Machine-learning estimates, not calculations

formula	symmetry	system	theory	migration barrier [eV]
4H-SiC	P63mc, no. 186	Mn interstitial migration, +3 charge state	ML-r2SCAN	2.9